crystal  space group  system  functional  remark  result
KAsO2  R-3m  -  ML-PBEsol+U  -  birefringence 0.251
Ga3 Ni5 Pt18 Sn1  P$\bar{4}$2m, no. 111  -  ML-r2SCAN  -  magnetisation 0.171 T
platinum(111)/tungsten disilicide (001)  -  -  ML-r2SCAN+rVV10  this method failed a lab check  work of adhesion (at most twice the metal's surface energy) 4.24 J/m²
Al3 Au6 In1 Ir1 Sc2  Pnma, no. 62  -  ML-r2SCAN  -  highest plasma frequency 4.41 eV
K2Mg6Hg2TeO12  P-3m1  -  ML-r2SCAN  -  vibrational free energy (200 K) 53.4 meV/atom
Au3 Ga8 Rh3  Immm, no. 71  -  ML-r2SCAN  -  reflectance (650 nm) 57.7 %
LiBO$_2$ (lithium metaborate)  C2/m, no. 12  at 300 kelvin  ML-r2SCAN  -  heat capacity weighted anharmonic linewidth percent of frequency 2.94
Na1 S3 V1  C2/c, no. 15  -  ML-r2SCAN  -  total infrared intensity 1644 km/mol
Rh2 S2 Y7  Imm2, no. 44  -  ML-r2SCAN  -  interband ε2 (1.5 eV) 19.1
Ag5 Au5 Te1  P$\bar{1}$, no. 2  -  ML-r2SCAN+rVV10  -  volume 18.5 Å³ per atom
Cr6 La5 Rh2 Sn13  P4/mmm, no. 123  -  ML-r2SCAN  -  lead of parallel spins over the best other order -73 meV per magnetic atom
Al6Ga2NiSe19  C2/m  Zr on Ni's site, in the growth that favours it most  ML-r2SCAN+rVV10 with HSE06 band edges  further charges may be stable  formation energy with Fermi level at valence band top (charge 0) 1.78 eV